{"compound": "hexagonal Mg(10-11)/rhombohedral Ba2NF(10-14)", "method": "ML-r2SCAN+rVV10", "remark": "this method failed a lab check", "W_sep [J/m²]": 0.91}
{"compound": "CsNbTe7PdPb3", "space_group": "P3m1", "system": "(01-12) surface", "method": "ML-r2SCAN+rVV10", "E_surf [J/m²]": 0.32}
{"compound": "CoFe5Se4", "space_group": "I222", "method": "ML-r2SCAN", "formation energy per atom [eV atom⁻¹]": -0.18}
{"compound": "BaSrMg2O2Se2", "space_group": "P3m1", "method": "ML-r2SCAN", "static εr": 10.1}
{"compound": "two-layer TaS2Cl2", "method": "ML-r2SCAN+rVV10", "remark": "this method failed a lab check", "work of separation W_sep [J/m²]": 0.228}
{"compound": "Ga2AlAsO3(010) slab", "space_group": "Cm", "method": "ML-r2SCAN+rVV10", "ionisation energy [eV]": 5.53}
{"compound": "RuAl(110) in contact with wurtzite-structured BeO(10−10)", "method": "ML-r2SCAN+rVV10 with HSE06 band edges", "φBn [eV]": 5.29}
{"compound": "YbMnGe", "space_group": "Pnma", "method": "ML-r2SCAN", "bulk modulus K [GPa]": 66}
{"compound": "SrHI", "space_group": "Pm", "method": "ML-r2SCAN and r2SCAN+rVV10", "static εr": 8.1}
{"compound": "Fe4B6O13", "space_group": "Cm", "method": "ML-r2SCAN+U", "electron effective mass [m_e]": 13.0}
{"compound": "ZnSe", "space_group": "P63mc", "system": "Ge on Zn's site", "method": "ML-HSE06", "remark": "further charges may be stable", "(+/0) level relative to the valence band maximum [eV]": 1.29}
{"compound": "two-layer ThTe2Br2", "method": "ML-r2SCAN+rVV10", "remark": "this method failed a lab check", "work of separation W_sep [J/m²]": 0.229}
{"compound": "BaNi2C3(11-21) slab", "space_group": "P6/mmm", "method": "ML-r2SCAN", "E_surf [J/m²]": 0.64}
{"compound": "AlAs0.9375P0.0625/In0.625Ga0.375As0.5P0.5, coherently strained to (001)-oriented GaAs", "method": "ML-HSE06 with spin–orbit coupling", "remark": "this method failed a lab check", "conduction-band offset (In0.625Ga0.375As0.5P0.5 minus AlAs0.9375P0.0625) [eV]": -0.32}
{"compound": "Gd3AlS6(100) slab", "space_group": "Cmc21", "system": "from the bulk band edges", "method": "ML-HSE06", "ionisation energy [eV]": 5.98}
{"compound": "Mn", "space_group": "I-43m", "system": "tungsten dissolved at low concentration", "method": "ML-r2SCAN", "solution energy relative to the elemental solute [eV]": 0.30}